Approximate values: calculated results with some random noise added.

Approximate r²SCAN predicts the migration energy in the (0 0 1) plane for V_C-mediated O_C diffusion in 4H-CSi (doubly positive) to be 3.9 eV.
Approximate r²SCAN predicts the E_mig for 3D diffusion for V_P-mediated N_P diffusion in zinc blende InP (singly positive) to be 2.34 eV.
The approximate HSE06 data give the E_mig for 3D diffusion for Ta_i diffusion in 3C-CSi (net charge +4, unpaired electrons: 1) as 2.21 eV.
Our approximate r²SCAN estimate of the migration barrier at least along [1 0 0] for V_Ru-mediated Sn_Ru diffusion in hcp Ru is 2.60 eV.
Note that the approximate r²SCAN E_mig for 3D diffusion for Mg migration by the interstitial mechanism in TiO2 (I41/amd, anatase, charge +2) is 0.6 eV.
In the case of Pt_i diffusion in cuprite Cu2O (net charge 0) (remark: The lowest form's or the saddle's largest moves, in the smaller cell and then in HSE06, add up to over 0.8 Å, so HSE06's value is less sure), the E_mig for 3D diffusion from approximate r²SCAN is 0.75 eV.
In this work, the migration energy in the (0 0 1) plane for Na_i diffusion in rhombohedral FOY (singly positive) at the approximate r²SCAN level is about 3.11 eV.
The approximate r²SCAN value of the migration energy in the (0 0 1) plane for W migration by the interstitial mechanism in SnO2 (P42/mnm, rutile, charge +3, unpaired electrons: 1) (remark: r2SCAN's barrier changed by +0.36 eV from the smaller supercell to the larger, so it may not be converged in the cell's size; In r2SCAN, at the lowest form, a mostly filled level lies 0.40 eV above the host's conduction edge, so with that method's gap the defect may not hold this charge there) is 1.73 eV.
In approximate HSE06, the migration energy along [0 0 1] associated with Si_i diffusion in rutile O2Sn (net charge +4) (remark: In r2SCAN a form with the displaced host atom further from the guest, or the host further rearranged, lies up to 0.2 eV below the lowest compact form) is 0.51 eV.
